Estimates, from a fitted model

# ML-estimated band-gap energy [eV]; ML-estimated formation enthalpy [eV/atom]
ZrW1.92Mo0.08O8: 3.93 -2.60
Fm-3m F6Rb2Te: 4.84 -2.55
FeS3Tl: 1.06 -0.42
C2/m BaNaZr1.8Te0.2F11: 7.00 -3.83
SiGeSe4: 2.35 -0.46
Ga18.27Bi7.73S38: 1.88 -0.71
Be3Ge10Se17Te8Zn12: 1.55 -0.51
Bi4BrCl2.88F0.12O4: 3.06 -1.35